Estimated by a model fitted to DFT

Calculations on Pm-3m NiAl(111) on P21/m TaSe3(001) with estimated r²SCAN+rVV10 yield a work of separation of 1.63 J/m².